Estimates for ideal, clean interfaces

When LaRh₂(100) on top of PrPt₂(100) is calculated with ML-predicted r²SCAN+rVV10, the ideal work of separation (W_sep) is 4.19 J m⁻².
When PdCu₃(100) on top of Pd₃S(001) is calculated with ML-predicted r²SCAN+rVV10, the ideal work of separation (W_sep) is 3.09 J m⁻².
We ran ML-predicted r²SCAN+rVV10 on Cd(0001)/IrO₂(101) (remark: this method has passed no lab check, and failed one on pairs that react) and found that its separation work is 1.7 J m⁻².
When Ti₂Se(010) on top of Os(0001) is calculated with ML-predicted r²SCAN+rVV10, the ideal work of separation (W_sep) is 4.1 J m⁻².
We ran ML-predicted r²SCAN+rVV10 on Fm-3m PbTe(100) on P4/nmm LaSF(001) and found that its ideal work of separation (W_sep) is 0.38 J m⁻².
When NiGe(101) on top of ZrTe(11-20) is calculated with ML-predicted r²SCAN+rVV10, the ideal work of separation (W_sep) is 2.35 J m⁻².
We ran ML-predicted r²SCAN+rVV10 on VB₂(10-11) on top of MgSe(100) (remark: this method failed a lab check: work of separation) and found that its ideal work of separation (W_sep) is 0.8 J m⁻².
When ZrTe(11-20) on top of SnO₂(100) is calculated with ML-predicted r²SCAN+rVV10 (remark: this method failed a lab check: work of separation), the ideal work of separation (W_sep) is 2.58 J m⁻².
We ran ML-predicted r²SCAN+rVV10 on Cmcm ZrSi2(010) on P-6m2 MoP(10-10) and found that its ideal work of separation (W_sep) is 3.41 J m⁻².
When Im-3m Mo(111) on Fddd TiGe2(010) is calculated with ML-predicted r²SCAN+rVV10, the ideal work of separation (W_sep) is 3.97 J m⁻².
When P63/mmc BN(0001) on R-3 MnTiO3(0001) is calculated with ML-predicted r²SCAN+rVV10, the ideal work of separation (W_sep) is 0.47 J m⁻².
When VN(100) on top of NaYS₂(10-14) is calculated with ML-predicted r²SCAN+rVV10 (remark: this method failed a lab check: work of separation), the ideal work of separation (W_sep) is 0.64 J m⁻².
When hexagonal GaN(10-10) on top of Cs₂SnCl₆(100) is calculated with ML-predicted r²SCAN+rVV10, the ideal work of separation (W_sep) is 0.35 J m⁻².
When Ta₂AlC(0001) on top of TiTe₂(0001) is calculated with ML-predicted r²SCAN+rVV10, the ideal work of separation (W_sep) is 1.91 J m⁻².
When ZrW₂(110) on top of YB₁₂(110) is calculated with ML-predicted r²SCAN+rVV10, the ideal work of separation (W_sep) is 6.97 J m⁻².
When TaNi₂(001) on top of Mg(0001) is calculated with ML-predicted r²SCAN+rVV10, the ideal work of separation (W_sep) is 3.11 J m⁻².
When Ni(001)/PtSi(210) is calculated with ML-predicted r²SCAN+rVV10 (remark: this method has passed no lab check, and failed one on pairs that react), the separation work is 3.51 J m⁻².
We ran ML-predicted r²SCAN+rVV10 on W₂C(010) on top of LaZn₅(0001) and found that its ideal work of separation (W_sep) is 3.37 J m⁻².
We ran ML-predicted r²SCAN+rVV10 on CuZn(110)/SrF₂(111) (remark: this method failed a lab check: a work of adhesion's change between two substrates) and found that its separation work is 0.39 J m⁻².
We ran ML-predicted r²SCAN+rVV10 on ZnTiO₃(10-14) on top of LiTa₃O₈(110) and found that its ideal work of separation (W_sep) is 1.08 J m⁻².
When Os(0001)/PtSi(011) is calculated with ML-predicted r²SCAN+rVV10 (remark: this method has passed no lab check, and failed one on pairs that react), the separation work is 3.67 J m⁻².
We ran ML-predicted r²SCAN+rVV10 on Ag₂ZnSnS₄(001) on top of SrMoO₄(001) and found that its ideal work of separation (W_sep) is 0.56 J m⁻².
When Ce(001)/CaTiO₃(001) is calculated with ML-predicted r²SCAN+rVV10 (remark: this method failed a lab check: a work of adhesion's change between two substrates), the separation work is 2.03 J m⁻².
When Os(0001) on top of KAgO(101) is calculated with ML-predicted r²SCAN+rVV10 (remark: this method failed a lab check: work of separation), the ideal work of separation (W_sep) is 1.62 J m⁻².